{"compound": "hexagonal CaLaZn5In5", "space_group": "P6/mmm, hexagonal", "method": "ML-DFT-r2SCAN", "permittivity at 633 nm (ε1)": -17}